Within ML-DD-RSH-CAM, Ac_La in monoclinic La2AcAlO6 (P2_1/c) (remark: further charges may be stable) is found to have an E_CBM - E(0/-) of 0.88 eV.
C on O's site in MgCa2Si3O9 (P-1) was studied in ML-DD-RSH-CAM (remark: further charges may be stable), where its E_CBM - E(0/-) equals 3.99 eV.
Within ML-DD-RSH-CAM, F_Te in stannite-type Cu2CdSnTe4 (remark: further charges may be stable) is found to have an E_CBM - E(0/-) of 0.38 eV.
F_O in baghdadite (Ca3ZrSi2O9) was studied in ML-r²SCAN with HSE06 band edges (remark: further charges may be stable), where its E_CBM - E(0/-) equals 0.37 eV.